Surrogate-model predictions

Pt<sub>6</sub>Si<sub>5</sub>(001) [P2<sub>1</sub>/m]/SrMg<sub>2</sub>Sb<sub>2</sub>(0001) [P-3m1] interface
functional: ML-estimated r2SCAN+rVV10
remark: this method failed a lab check: work of separation
interface separation energy: 1.66 J/m^2

ScRh<sub>3</sub>(100) [Pm-3m]/AgGaS<sub>2</sub>(101) [I-42d] interface
functional: ML-estimated r2SCAN+rVV10
remark: this method failed a lab check: work of separation
interface separation energy: 2.42 J/m^2

NbIr(101) [P4/mmm]/IrGe(001) [Pnma] interface
functional: ML-estimated r2SCAN+rVV10
interface separation energy: 3.42 J/m^2

CaS(100) [Fm-3m]/KNdTe<sub>2</sub>(10-11) [R-3m] interface
functional: ML-estimated r2SCAN+rVV10
interface separation energy: 0.27 J/m^2

Sc<sub>2</sub>Te<sub>3</sub>(001) [Fddd]/BiInO<sub>3</sub>(010) [Pna2<sub>1</sub>] interface
functional: ML-estimated r2SCAN+rVV10
interface separation energy: 1.35 J/m^2

Ta<sub>2</sub>C(01-11) [P-3m1]/MoP(10-10) [P-6m2] interface
functional: ML-estimated r2SCAN+rVV10
interface separation energy: 3.38 J/m^2

CuAl<sub>2</sub>(101) [I4/mcm]/CaF<sub>2</sub>(111) [Fm-3m] interface
functional: ML-estimated r2SCAN+rVV10
remark: this method failed a lab check: work of separation
interface separation energy: 0.38 J/m^2

Pd<sub>3</sub>Sn(100) [Pm-3m]/Ir<sub>3</sub>Ge<sub>7</sub>(100) [Im-3m] interface
functional: ML-estimated r2SCAN+rVV10
interface separation energy: 3.3 J/m^2

TaO<sub>2</sub>(110) [P4<sub>2</sub>/mnm]/HfSiS(001) [P4/nmm] interface
functional: ML-estimated r2SCAN+rVV10
interface separation energy: 0.7 J/m^2

La(0001) [P6<sub>3</sub>/mmc]/AlN(0001)B [P6<sub>3</sub>mc] interface
functional: ML-estimated r2SCAN+rVV10
remark: this method failed a lab check: work of separation
interface separation energy: 2.53 J/m^2

K(100) [Im-3m]/Nb<sub>3</sub>Ge(100) [Pm-3n] interface
functional: ML-estimated r2SCAN+rVV10
interface separation energy: 1.09 J/m^2

ScGe<sub>2</sub>(021) [Cmcm]/ZnS(110) [F-43m] interface
functional: ML-estimated r2SCAN+rVV10
remark: this method failed a lab check: work of separation
interface separation energy: 0.89 J/m^2